# Neural-network predictions (not simulated directly)

We ran ML-DFT-r2SCAN on ordered Na2Hf0.5Zr1.5Ti2O9 (Fddd, orthorhombic) and found that its formation energy is -3.22 eV per atom.
When BaYAuTe2Se (Cmcm, orthorhombic) is calculated with ML-DFT-HSE06, the estimated band gap is 1.34 eV.